These calculated values have been blurred a little, so none is exact

## monoclinic HfO2 (space group P21/c, monoclinic), defect pair of a niobium atom occupying a hafnium lattice site and an interstitial hydrogen atom (Nb(Hf)–H(i))
approximate HSE06 results
E_CBM - E(-/0): 1.44 eV